Predictions of a model fitted to DFT for real and hypothetical materials (not first-principles results)

Cl6K3Sb [P42/m]
functional: ML-r2SCAN+rVV10
electron effective mass in the ab plane: 1.95 mₑ